Estimated by a model fitted to DFT

ML-predicted HSE gives the vacancy–copper complex (V<sub>O</sub>–Cu<sub>i</sub>) in monoclinic hafnia (space group P2<sub>1</sub>/c, monoclinic) (remark: shallow levels aren't counted) a transition level (3+/+) above E<sub>v</sub> of 3.16 eV.